All values below are estimates from a machine-learned model of what the named method would give, not calculations or measurements. Some random noise has been added.

Evaluating the dopant segregation energy (best interface site relative to the semiconductor interior, negative if the interface is preferred) for the Pt interstitial at the interface of Si (110) with an overlayer of Y (hcp) (remark: an idealized interface) with ML-estimated DFT-r2SCAN gives about -2.9 eV.
The ML-estimated DFT-r2SCAN number for the bulk-to-interface segregation energy of one H atom in an interstitial position located at the Si (111)/MoAl5 boundary (remark: an idealized interface) is -0.79 eV.
The segregation energy (minimum dopant energy over interface sites minus its energy within the semiconductor) for Nb (bcc) on Si (110) with Ni at an interstitial site at the interface (remark: an idealized interface), according to ML-estimated DFT-r2SCAN, is -2.33 eV.
With ML-estimated DFT-r2SCAN, the interface segregation energy (lowest-energy interface site minus semiconductor bulk site) for Sb at a site normally held by Ge at the Ge (100) face beneath a layer of amorphous Al0.8Y0.2O1.5 (remark: an idealized interface; a learned potential made the glass) is -0.3 eV.
Q: What is the ML-estimated DFT-r2SCAN segregation energy (negative when the best interface site is more stable than a site inside the semiconductor) for one Co atom in an interstitial position at the Si (100) face beneath a layer of ScNi2Ga (remark: an idealized interface)? A: about -1.96 eV.
Question: For In on the Si sublattice at the interface that Si (111) forms with ZrC (remark: an idealized interface), what is the segregation energy (final minus initial energy as the dopant leaves the semiconductor interior for the best interface site) in ML-estimated DFT-r2SCAN? Answer: -1.2 eV.
In this work, the minimum segregation energy (interface minus semiconductor interior, at the most favourable site) for the Bi_Si substitutional defect sitting between the Lu3Si5 film and the Si (111) surface (remark: an idealized interface) at the ML-estimated DFT-r2SCAN level is -0.98 eV.
The ML-estimated DFT-r2SCAN prediction for the dopant segregation energy of the H_i defect in the interfacial region of TiB2 (AlB2 type)/Si (111) (remark: an idealized interface) is -1.02 eV.
We consider the Ti5Si3/SiGe (100) interface with Cr at an interstitial site (remark: an idealized interface), for which the ML-estimated DFT-r2SCAN segregation energy (final minus initial energy as the dopant leaves the semiconductor interior for the best interface site) is -3.8 eV.
Within the ML-estimated DFT-r2SCAN approximation, the energy of segregation (dopant at the optimal interface site minus dopant in the semiconductor) for one Bi atom in place of a host Ge atom at an interface site in the Lu5Si3/Ge (100) stack (remark: an idealized interface) takes the value about -1.6 eV.
In this work, the dopant segregation energy (positive if the dopant prefers the semiconductor interior to every interface site) for substitutional Ge at the LaGe/Si (111) interface (remark: an idealized interface) at the ML-estimated DFT-r2SCAN level is -0.14 eV.
